To the reader: each result here is what a machine-learned model estimates the named functional would give, not a calculation or measurement. Some random noise has been added.

Density functional theory with ML-predicted HSE06 puts the binding energy Eb (neutral pair from neutral constituents, isolated defects minus complex) for Hf on Si's site next to interstitial B in zinc-blende SiGe (F-43m, an ordered alloy) at 1.6 eV.
The predicted pairing energy (positive means attraction) for neutral defects for the complex formed by a Zn interstitial defect and a H interstitial defect (Zn_i–H_i) in zincblende Si0.5Ge0.5 (alloy with ordered site occupancy), using ML-predicted HSE06, is 1.42 eV.
The ML-predicted HSE06 result for the association energy (energy cost of separating the pair) for neutral defects of Fe_Ge-C_Ge in germanium is 0.7 eV.
We consider the vacancy-dopant cluster Si3V in diamond-cubic Ge (Fd-3m) (remark: all defects neutral), for which the ML-predicted HSE06 total binding energy is about 0.1 eV.
